Estimates, from a fitted model

# ML-estimated point of fusion [K]; ML-estimated thermal conductivity [W/(m K)]; ML-estimated incompressibility [GPa]; ML-estimated formation enthalpy [eV atom⁻¹]; ML-estimated highest Raman-active frequency [cm-1]
PTeI | 588, 1.82, 20.3, -0.05, 362
Al₆Hf | 1367, 32.5, 95, -0.24, 361
Na3Sb0.98P0.02 | 1119, 1.77, 21.4, -0.52, 206
Co₃Pd | 1588, 91, 184, -0.03, 258
K₂Cl | 737, 24.8, 10.9, -1.43, 175
Sr₃GeBi₂Se₈ | 1219, 0.437, 39.3, -1.13, 247
PbZnCu₂S₄ | 1085, 2.92, 69, -0.49, 332
rubidium strontium fluoride | 1373, 2.37, 42.7, -3.67, 324